Rough figures, taken from calculations and perturbed at random

1. monoclinic ZrO2, F on O's site next to Ga on Zr's site: approximate HSE06 depth of the 0/-2 level below the CBM 0.58 eV
2. diamond, Mg at a C site paired with Sn on the C site: approximate HSE06 transition level below conduction band (-1/-2) -0.24 eV